Ca83Ti11B4Nb2 glass by ML-r2SCAN (remark: a learned potential made the glass) -> ΔE_form 0.12 eV atom⁻¹
Rh2Br4 [P21/c], (001) facet by ML-r2SCAN+rVV10 -> surface energy per unit area 0.16 J m-2
Ba4AlAgSe3S3 [P-3m1] by ML-HSE06 -> predicted energy gap 2.38 eV
GaHf5Te8 [C2/m] by ML-r2SCAN -> intraband plasma frequency 2.01 eV
AlSi6 [Amm2], (110) facet by ML-r2SCAN -> vacuum work function 4.69 eV
R-3m RbLaO2 (10-11)/Fm-3m Rh (100) stack, coincidence cell 3 by ML-r2SCAN+rVV10 (remark: this method failed a lab check) -> ideal work of separation 1.25 J m-2
Hf-doped hcp-Co at 750 K by ML-r2SCAN -> grain-boundary segregation free energy ΔG_seg -0.67 eV
K2MgPt2O6 [C2/m] by ML-r2SCAN -> m_h* 3.6 m_e
CrRe4N3 [P-6m2] by ML-r2SCAN -> compression modulus 362 GPa
La6Ge3Pt11Rh6 [P-6] by ML-r2SCAN -> predicted energy gap 0.00 eV
R-3 TiNb3O6 (10-11) covered by Fm-3m NiSi2 (110) by ML-r2SCAN+rVV10 with HSE06 band edges (remark: this method failed a lab check) -> n-type barrier height 0.50 eV
La5Fe2O12 [C2/m], (11-2) surface, from the bulk band edges by ML-r2SCAN -> E_vac − E_VBM 5.36 eV